Estimated by a model fitted to DFT

niobium arsenide (001) on top of ScAl3C3 (10-12) / ML-estimated r2SCAN+rVV10 (remark: this method failed a lab check: work of separation) / work per unit area to separate the interface into two free surfaces 3.9 J/m2
iridium monosilicide (101) on top of xenon (100) / ML-estimated r2SCAN+rVV10 (remark: this method failed a lab check: work of separation) / work per unit area to separate the interface into two free surfaces 0.2 J/m2
Cmcm VB(010) on Fm-3m YH2(111) / ML-estimated r2SCAN+rVV10 / work per unit area to separate the interface into two free surfaces 2.7 J/m2
ruthenium diboride (210) (ruthenium diboride structure)/copper (111) interface / ML-estimated r2SCAN+rVV10 (remark: this method has passed no lab check, and failed one on pairs that react) / reversible work per unit area to separate the interface into two free surfaces 3 J/m2
Ti2AlN (0001) on top of iridium (111) / ML-estimated r2SCAN+rVV10 / work per unit area to separate the interface into two free surfaces 6.4 J/m2
Nb5N6 (0001) on top of barium carbonate (100) / ML-estimated r2SCAN+rVV10 (remark: this method failed a lab check: work of separation) / work per unit area to separate the interface into two free surfaces 1.5 J/m2
P63/mmc Ti3Al(20-21) on Fm-3m Rh(100) / ML-estimated r2SCAN+rVV10 / work per unit area to separate the interface into two free surfaces 6.3 J/m2
titanium disilicide (010) (Cmcm) on top of strontium (10-10) / ML-estimated r2SCAN+rVV10 / work per unit area to separate the interface into two free surfaces 2.1 J/m2
scandium monosilicide (010) on top of titanium disilicide (001) (Fddd) / ML-estimated r2SCAN+rVV10 / work per unit area to separate the interface into two free surfaces 2.6 J/m2
Fm-3m TbAs(100) on Fm-3m HoTe(100) / ML-estimated r2SCAN+rVV10 / work per unit area to separate the interface into two free surfaces 1.4 J/m2
NdMg2 (111) on top of aluminum antimonide (110) / ML-estimated r2SCAN+rVV10 (remark: this method failed a lab check: work of separation) / work per unit area to separate the interface into two free surfaces 1.7 J/m2
I4/mmm Sr2TiO4(001) on Fm-3m RbF(100) / ML-estimated r2SCAN+rVV10 / work per unit area to separate the interface into two free surfaces 1 J/m2